Surrogate-model predictions

Formula, Functional, Remark, Result
Pm-3m BaMoO3(110) on Pm-3m LaPd3(100), estimated r2SCAN+rVV10, -, interface separation energy 1.5 J/m2
cobalt disilicide (111) [Fm-3m] on hafnium dihydride (112) [I4/mmm], estimated r2SCAN+rVV10, -, interface separation energy 2.7 J/m2
Ta2AlC(0001) [P6_3/mmc] on LaZn5(0001) [P6/mmm], estimated r2SCAN+rVV10, -, interface separation energy 4.3 J/m2
silver(111)/calcium carbonate (10−14) (calcite type) interface, estimated r2SCAN+rVV10, this method failed a lab check: a work of adhesion's change between two substrates, work of interfacial separation per unit area 0.5 J/m2
tantalum nitride (100) [Fm-3m] on nickel diantimonide (101) [Pnnm], estimated r2SCAN+rVV10, -, interface separation energy 1.7 J/m2
sodium bismuthate (0001) [R-3] on BiGaO3(010) [Pcca], estimated r2SCAN+rVV10, -, interface separation energy 0.6 J/m2
dicobalt boride (110) [I4/mcm] on scandium monosilicide (010) [Cmcm], estimated r2SCAN+rVV10, -, interface separation energy 4 J/m2
MgPd(111) [Pm-3m] on yttrium iodide (0001) [R-3], estimated r2SCAN+rVV10, this method failed a lab check: work of separation, interface separation energy 0.6 J/m2
hafnium oxide (011) [Pbca] on AlGaN2(100) [Pmc2_1] [wurtzite (11-20)], estimated r2SCAN+rVV10, -, interface separation energy 2.1 J/m2
Sr4P2O(001) [I4/mmm] on SrCaGe(100) [Pnma], estimated r2SCAN+rVV10, -, interface separation energy 1.2 J/m2
PtSn2(111) [Fm-3m] on Th2N2Te(103) [I4/mmm], estimated r2SCAN+rVV10, this method failed a lab check: work of separation, interface separation energy 0.9 J/m2
AuZn(100) [Pm-3m] on thulium oxyiodide (001) [P4/nmm], estimated r2SCAN+rVV10, this method failed a lab check: work of separation, interface separation energy 0.6 J/m2
Ti3InN(100) [Pm-3m] on strontium sulfide (100) [Fm-3m], estimated r2SCAN+rVV10, this method failed a lab check: work of separation, interface separation energy 1.1 J/m2
AlInP2(001) [P-4m2] [zincblende (100)] on Si3Ge(110) [P-4m2] [diamond structure (100)], estimated r2SCAN+rVV10, -, interface separation energy 3.1 J/m2
Pm-3n Nb3Au(100) on I222 Ag2BaSnSe4(001), estimated r2SCAN+rVV10, this method failed a lab check: work of separation, interface separation energy 2.4 J/m2
zirconium tritelluride (001) [P2_1/m] on Fe3Al2Si4(010) [Cmcm], estimated r2SCAN+rVV10, -, interface separation energy 1.4 J/m2
barium zinc fluoride (010) [Cmc2_1] on zinc tin arsenide (101) [I-42d], estimated r2SCAN+rVV10, -, interface separation energy 0.4 J/m2
tantalum hemicarbide (0001) [P-3m1] on cobalt(10-11) [P6_3/mmc], estimated r2SCAN+rVV10, -, interface separation energy 5.2 J/m2
TbMg(110) [Pm-3m] on magnesium stannide (110) [Fm-3m], estimated r2SCAN+rVV10, this method failed a lab check: work of separation, interface separation energy 1.5 J/m2
copper aluminum disulfide (110) [I-42d] on cesium zirconium chloride (110) [Fm-3m], estimated r2SCAN+rVV10, -, interface separation energy 0.4 J/m2
lead selenide (100) [Fm-3m] on potassium bromide (100) [Fm-3m], estimated r2SCAN+rVV10, -, interface separation energy 0.2 J/m2
P-6m2 MoP(10-11) on P63/mmc Ti2InN(0001), estimated r2SCAN+rVV10, -, interface separation energy 4.7 J/m2
palladium(001)/sodium tantalate (001) (orthorhombic perovskite type) interface, estimated r2SCAN+rVV10, this method failed a lab check: a work of adhesion's change between two substrates, work of interfacial separation per unit area 1.1 J/m2
LaMg(110) [Pm-3m] on zinc indium selenide (100) [I-4], estimated r2SCAN+rVV10, this method failed a lab check: work of separation, interface separation energy 1.6 J/m2
P63/mmc Ti(10-10) on Cmcm YSi(010), estimated r2SCAN+rVV10, -, interface separation energy 2.5 J/m2
magnesium germanium arsenide (100) [I-42d] on gallium antimonide (110) [F-43m], estimated r2SCAN+rVV10, -, interface separation energy 0.7 J/m2
P-3m1 BaMg2Sb2(10-11) on Imm2 SrSi6N8(100), estimated r2SCAN+rVV10, -, interface separation energy 1 J/m2
Cmcm YSi(010) on P21/m PbTi3O7(001), estimated r2SCAN+rVV10, this method failed a lab check: work of separation, interface separation energy 2.1 J/m2
barium sulfide (100) [Fm-3m] on sodium fluoride (100) [Fm-3m], estimated r2SCAN+rVV10, -, interface separation energy 0.4 J/m2
GST124(0001) [R-3m] on potassium iodide (100) [Fm-3m], estimated r2SCAN+rVV10, -, interface separation energy 0.2 J/m2
Pd(001) on VSi-ended V3Si(001) (A15 structure), estimated r2SCAN+rVV10, "this method has passed no lab check, and failed one on pairs that react", work of interfacial separation per unit area 4.6 J/m2
bismuth(01-12) [R-3m] on niobium arsenide (101) [I4_1md], estimated r2SCAN+rVV10, -, interface separation energy 1.6 J/m2